Machine-learning estimates, not calculations

Crystal, Space group, Case, Method, Migration barrier [eV]
tetragonal zirconium dioxide (ZrO2), P42/nmc, "As hopping between interstitial positions, tetragonal, -1 charge state", surrogate HSE06, 0.89